1. Ir3La2RuSi4 in P-4m2: ML-r2SCAN elastic constant (C12) 125 GPa
2. CoO5RhSr2 in Cmc2_1: ML-r²SCAN+U elastic constant (C12) 67 GPa
3. Ca3In3PtZr2 in Amm2: ML-r2SCAN elastic constant (C12) 48 GPa
4. Al4IrPtSn2 in Amm2: ML-r2SCAN elastic constant (C12) 96 GPa
5. Sc2Cr4Pd3N3 in C2/c: ML-r2SCAN elastic constant (C12) 94 GPa
6. AsBaHgSe4 in Ama2: ML-PBEsol+U elastic constant (C12) 20 GPa
7. CoIr3 in Pmmn: ML-r2SCAN elastic constant (C12) 192 GPa
8. LaPdPt2Rh2Sn3 in Amm2: ML-r2SCAN elastic constant (C12) 121 GPa
9. Ni3PtSi4Zr2 in C2/m: ML-r2SCAN elastic constant (C12) 129 GPa
10. Al2CuPd3 in P6/mmm: ML-r2SCAN elastic constant (C12) 125 GPa
11. CuPtS3Sb in P2_12_12_1: ML-r2SCAN elastic constant (C12) 44 GPa
12. Nd3MgSc4Po3 in Fm-3m: ML-r²SCAN+rVV10 elastic constant (C12) 43 GPa